Estimated by a model fitted to DFT

ML-r²SCAN+rVV10 gives the fcc Co (100)/tetragonal Sr<sub>4</sub>P<sub>2</sub>O (001) interface (remark: this method failed a lab check: work of separation) a work of separation of 1.46 J/m².

ML-r²SCAN+rVV10 predicts that Fm-3m Cu(111) on P21/m Pt6Si5(001) has a work of separation of 3.29 J/m².

ML-r²SCAN+rVV10 predicts that Pm-3m RuAl(110) on Pna21 BiInO3(010) (remark: this method failed a lab check: work of separation) has a work of separation of 2.15 J/m².

ML-r²SCAN+rVV10 predicts that the tetragonal BaS<sub>3</sub> (100)/monoclinic Te<sub>2</sub>O<sub>5</sub> (10-1) interface has a work of separation of 0.81 J/m².

ML-r²SCAN+rVV10 gives Pm-3m CsPbBr3(110) on P213 RuSi(110) a work of separation of 0.71 J/m².

ML-r²SCAN+rVV10 gives the tetragonal Ta<sub>5</sub>Si<sub>3</sub> (101)/trigonal GeO<sub>2</sub> (10-10) interface (remark: this method failed a lab check: work of separation) a work of separation of 3.78 J/m².

ML-r²SCAN+rVV10 gives P21/c Co2Al9(001) on Pm-3m RuAl(110) a work of separation of 4.25 J/m².

ML-r²SCAN+rVV10 gives the α-Ti<sub>3</sub>SiC<sub>2</sub> (0001)/rutile IrO<sub>2</sub> (110) interface a work of separation of 5.73 J/m².

ML-r²SCAN+rVV10 predicts that the C15 MgCu<sub>2</sub> (111)/trigonal GeO<sub>2</sub> (10-11) interface (remark: this method failed a lab check: work of separation) has a work of separation of 2.61 J/m².

ML-r²SCAN+rVV10 predicts that the orthorhombic SrBi<sub>2</sub>Ta<sub>2</sub>O<sub>9</sub> (100)/cubic ZnS (100) interface has a work of separation of 1.49 J/m².

ML-r²SCAN+rVV10 predicts that the tetragonal SnO<sub>2</sub> (110)/orthorhombic PdF<sub>4</sub> (100) interface has a work of separation of 1.23 J/m².

ML-r²SCAN+rVV10 predicts that the body-centered tetragonal In (001)/tetragonal Ir<sub>3</sub>Si (001) interface has a work of separation of 3.31 J/m².